A fitted model's guesses for possibly hypothetical materials.

At the ML-r2SCAN+rVV10 level, the Fm-3m NaF(100)/P4_32_12 SiO2(001) interface (remark: this method failed a lab check) shows a work of separation (WoS) of 1.3 J/m².
According to ML-r2SCAN+rVV10, the C2/m Lu2Si2O7(110)/F-43m BP(110) interface (remark: this method failed a lab check) has a work of separation (WoS) of 1.0 J/m².
According to ML-r2SCAN+rVV10, the Amm2 BaTiO3(010)/P4_2/mnm MgSb2O6(001) interface (remark: this method failed a lab check) has a work of separation (WoS) of 1.8 J/m².
According to ML-r2SCAN+rVV10, the P4_2/mnm CrO2(110)/Fd-3m LaNi2(111) interface (remark: this method failed a lab check) has a work of separation (WoS) of 4.2 J/m².
At the ML-r2SCAN+rVV10 level, Ibam SiSe2(110) on R-3m B6O(0001) (remark: this method failed a lab check) shows a work of separation (WoS) of 0.8 J/m².
At the ML-r2SCAN+rVV10 level, the Pm-3m NbIr3(110)/F-43m ZnS(110) interface, lattice match 3 (remark: this method failed a lab check) shows a work of separation (WoS) of 2.5 J/m².
According to ML-r2SCAN+rVV10, P-4m2 CdZnTe2(100) [zincblende (110)] on Fd-3m Si(111) (remark: this method failed a lab check) has a work of separation (WoS) of 1.5 J/m².
At the ML-r2SCAN+rVV10 level, the Pnma Ni3B(010)/Pm-3m CsAu(100) interface (remark: this method failed a lab check) shows a work of separation (WoS) of 2.1 J/m².
According to ML-r2SCAN+rVV10, P4/mmm NbRu(101) on P63/mmc GaS(0001) (remark: this method failed a lab check) has a work of separation (WoS) of 1.2 J/m².
At the ML-r2SCAN+rVV10 level, Pnma PtSi(011) on Fd-3m LaMg2(110), fit 2 (remark: this method failed a lab check) shows a work of separation (WoS) of 2.9 J/m².
According to ML-r2SCAN+rVV10, the Pm-3m YAg(110)/R-3m Bi2Te2S(0001) interface (remark: this method failed a lab check) has a work of separation (WoS) of 1.5 J/m².
At the ML-r2SCAN+rVV10 level, the Pm-3m MgPd(100)/I-42d AgAlSe2(101) interface, lattice match 2 (remark: this method failed a lab check) shows a work of separation (WoS) of 1.7 J/m².
According to ML-r2SCAN+rVV10, the P6_3/mmc Hf3Al3C5(0001)/R-3m AgScO2(01-12) interface (remark: this method failed a lab check) has a work of separation (WoS) of 2.5 J/m².
According to ML-r2SCAN+rVV10, R-3c Al2O3(0001) on I41/amd In2S3(001) (remark: this method failed a lab check) has a work of separation (WoS) of 1.0 J/m².
At the ML-r2SCAN+rVV10 level, the I4/mcm W5Si3(101)/Fd-3m Si(110) interface (remark: this method failed a lab check) shows a work of separation (WoS) of 3.3 J/m².
According to ML-r2SCAN+rVV10, the F-43m ZnS(110)/Fd-3m Si(110) interface, lattice match 3 (remark: this method failed a lab check) has a work of separation (WoS) of 2.0 J/m².
At the ML-r2SCAN+rVV10 level, Fm-3m GdSb(100) on P63/mmc Sc2O2S(0001) (remark: this method failed a lab check) shows a work of separation (WoS) of 0.6 J/m².
According to ML-r2SCAN+rVV10, the I4/mmm In(101)/R-3m LiRhO2(0001) interface (remark: this method failed a lab check) has a work of separation (WoS) of 0.8 J/m².
At the ML-r2SCAN+rVV10 level, R3c ZnSnO3(11-20) on I4/mcm CuAl2(110) (remark: this method failed a lab check) shows a work of separation (WoS) of 2.9 J/m².
According to ML-r2SCAN+rVV10, the F-43m CdS(110)/Fm-3m Cs2ZrCl6(100) interface (remark: this method failed a lab check) has a work of separation (WoS) of 0.2 J/m².
According to ML-r2SCAN+rVV10, the P6_3/mmc AlTi4N3(0001)/P6_3/mmc Tb(10-10) interface (remark: this method failed a lab check) has a work of separation (WoS) of 3.1 J/m².
At the ML-r2SCAN+rVV10 level, the Im-3m Nb(110)/R-3 MgTiO3(0001) interface (remark: this method failed a lab check) shows a work of separation (WoS) of 1.7 J/m².
According to ML-r2SCAN+rVV10, the Pnma BeAl2O4(100)/Cmcm YSi(010) interface (remark: this method failed a lab check) has a work of separation (WoS) of 2.3 J/m².
At the ML-r2SCAN+rVV10 level, the Fm-3m KI(100)/I4/mmm SnF4(001) interface (remark: this method failed a lab check) shows a work of separation (WoS) of 0.2 J/m².